Machine-learning estimates, not calculations

surrogate r2SCAN+rVV10 gives the NdTe(100)/V2GaC(0001) interface a work of separation of 2.34 J/m².
surrogate r2SCAN+rVV10 gives Fd-3m NdMg2(111) on P21/c SrBiO3(011) (remark: this method failed a lab check: work of separation) a work of separation of 4.53 J/m².
surrogate r2SCAN+rVV10 gives the Zr3Ge(100)/MgAl2O4(100) interface (remark: this method failed a lab check: work of separation) a work of separation of 2.62 J/m².
surrogate r2SCAN+rVV10 predicts that the ScS(100)/TbMg(110) interface has a work of separation of 1.42 J/m².
surrogate r2SCAN+rVV10 predicts that the VN(100)/Pd3Sn(111) interface has a work of separation of 1.63 J/m².
surrogate r2SCAN+rVV10 predicts that Fm-3m Co2FeAl(111) on P63/mmc Zr(0001) has a work of separation of 4.66 J/m².
surrogate r2SCAN+rVV10 gives the Ba3P4(110)/ZnAl2Te4(100) interface a work of separation of 0.56 J/m².
surrogate r2SCAN+rVV10 gives P6/mmm LaCu2(10-10) on F-43m InP(110) (remark: this method failed a lab check: work of separation) a work of separation of 2.09 J/m².
surrogate r2SCAN+rVV10 gives Pm-3m Ti3AlN(110) on Pm-3m TbHg(110) a work of separation of 3.05 J/m².
surrogate r2SCAN+rVV10 gives the CrB(010)/Ce2N2Se(01-11) interface (remark: this method failed a lab check: work of separation) a work of separation of 2.42 J/m².
surrogate r2SCAN+rVV10 predicts that the Y2BiO2(101)/β-Co(100) interface has a work of separation of 1.56 J/m².
surrogate r2SCAN+rVV10 predicts that C2/c BiVO4(010) on Fm-3m LaN(100) has a work of separation of 1.39 J/m².